Learned estimates of DFT results:

When C20H18Sb4Nb4O2 [P-1] is calculated with ML-r²SCAN+rVV10, the electron density-of-states effective mass is 4.4 m_e.